- a-SiO2/a-HfO2 heterostructure with a ternary oxide interlayer of 75 cation% Ag and 25 cation% Zr: ML-r2SCAN meta-GGA (remark: a learned potential made the glass; this method failed a lab check; the HfO2 is largely crystalline) threshold-voltage change (ΔVTH) -0.843 V
- Co8TeO10 (P1), temperature: 300 K: ML-r²SCAN+U isotope-pure lattice thermal conductivity (LTC) 5.5 W/mK
- Li3CuF6 (P-1): ML-r²SCAN+U E_form -2.58 eV/atom
- Cd2FeGaO5 (Pnma): ML-r²SCAN+U CBM effective mass 0.28 m_0
- amorphous Si80Co20 oxynitride with 59% N: ML-r²SCAN+rVV10 (remark: a learned potential made the glass) volumetric mass density 3.20 g cm⁻³
- cubic Ir3Ge7 (100)/cubic TaN (100) interface, coincidence cell 2: ML-r²SCAN+rVV10 (remark: this method failed a lab check) separation work 2.01 J/m²
- Ge8Sb23Se69 glass: ML-HSE06 hybrid DFT (remark: a learned potential made the glass) estimated bandgap without tail states 1.77 eV
- Ag5BiS4 (Immm): ML-r2SCAN meta-GGA mh* 0.37 m_0